Machine-learning estimates, not calculations

{"compound": "HfO2", "space_group": "Pca21", "system": "Be_Hf-Mo_Hf complex", "method": "estimated HSE06", "remark": "shallow levels aren't counted", "energy of the -3/-4 transition above the valence band top [eV]": 5.43}
{"compound": "monoclinic ZrO2", "system": "Ba_Zr-Ni_i complex", "method": "ML-predicted HSE06", "remark": "shallow levels aren't counted", "+3/+2 ionization level above the VBM [eV]": 0.74}
{"compound": "corundum (Al2O3)", "system": "complex of a single As atom replacing Al and the O_i defect at nearest-neighbour separation", "method": "estimated HSE06", "remark": "shallow levels aren't counted", "transition level above valence band (+3/+2) [eV]": 0.44}
{"compound": "α-quartz SiO2", "system": "K_Si-P_Si pair", "method": "estimated HSE06", "remark": "shallow levels aren't counted", "ε(0/-1) above the valence band maximum [eV]": 2.56}
{"compound": "4H-SiC", "space_group": "P63mc", "system": "complex of B in place of one C atom and Be in place of one C atom", "method": "surrogate HSE06", "remark": "shallow levels aren't counted", "-2/-3 level relative to the VBM [eV]": 2.45}